Estimates for ideal, clean interfaces

estimated r2SCAN+rVV10 predicts that the P6/mmm TaB2(0001)/Pmmn TaNi3(001) interface has a work of separation of 5.3 J/m².